Estimates, from a fitted model

Columns: ML-estimated Debye temperature [kelvin]; ML-estimated volume modulus [GPa]; ML-estimated heat of formation [eV atom⁻¹]; ML-estimated volume per atom [Å^3]
Mn3Ge2S6: 270 45.3 -0.76 20.3
MnSb2: 246 49.2 -0.13 22.7
LaRh8 (I4/mmm): 340 189 -0.17 16.04
TaN2.67F0.33: 445 201 -0.8 11.15
PtSi2: 361 171 -0.44 15.51
BaSrIn3: 195 31.9 -0.52 33.1
Pd2P2Si: 299 137 -0.48 15.25
AlFe1.25Co0.75B2: 683 177 -0.39 9.11
ZrNiP: 448 169 -1.2 14.12
N0.1W0.9: 336 336 -0.04 14.65
K3AuS2: 168 19.8 -1.1 31.5
SrGa0.36Ni0.64Ge: 274 57 -0.60 23.0
Cs5Rb3Sn18: 132 16.3 -0.30 39.8
Mg1.7Bi0.3Pd: 259 71 -0.54 18.92
TaSe1.9S0.1: 200 48.3 -0.9 21.8
BaSb2Pt2: 182 89 -0.9 23.7
PrNiGe: 253 99 -0.76 20.1
Sc2GaB2Pt5: 286 205 -0.9 14.02
LaHg3Nb4S12: 232 56 -1.0 21.8
Ta2V3.3Pb0.7: 303 177 -0.07 16.08
VGeIr: 336 180 -0.48 15.98
K5SSi8: 293 25.9 -0.33 27.0
Au4SnAs10: 244 84 -0.04 21.7
MgBiSe3: 195 42.2 -0.70 25.7
Sr3Ta2ZnO9: 364 150 -3.1 12.89
Ni4As7.4Zn4.6: 305 99 -0.28 16.57
AlV2Mo (Im-3m): 462 177 -0.24 14.53
Mn2Bi2S: 141 35.3 -0.34 23.8
SrCu2GeSe2S2: 269 56 -0.9 22.1
Ti5Ga2N3: 601 196 -1.4 12.22
V2P2N3: 688 191 -0.76 10.42
GdRhBi3: 155 72 -0.56 25.8